Calculated results with some random noise added

| Compound | System | Method | Binding energy of the complex (n-type limit, E_F = E_c, positive = bound) [eV] |
|---|---|---|---|
| baddeleyite-type HfO2 | complex of substitutional Y on the Hf site and substitutional In on the Hf site | approximate hybrid DFT (HSE06) | -0.43 |